monoclinic NaFeAl4O8 [No. 11] was studied in ML-HSE06, where its static dielectric constant equals 12.4.